Estimated by a model fitted to DFT

- hexagonal MgB2 (10-11)/hexagonal Ti (0001): ML-estimated r²SCAN+rVV10 work of separation per unit area 3.9 J/m2
- Pm-3m HoTl(110) on Fm-3m RbI(110): ML-estimated r²SCAN+rVV10 (remark: this method failed a lab check: work of separation) work of separation per unit area 0.53 J/m2
- hexagonal MoS2 (0001)/cubic Cs2PbCl6 (111): ML-estimated r²SCAN+rVV10 work of separation per unit area 0.22 J/m2
- Fm-3m VN(100) on R-3m Cs2O(0001): ML-estimated r²SCAN+rVV10 (remark: this method failed a lab check: work of separation) work of separation per unit area 0.39 J/m2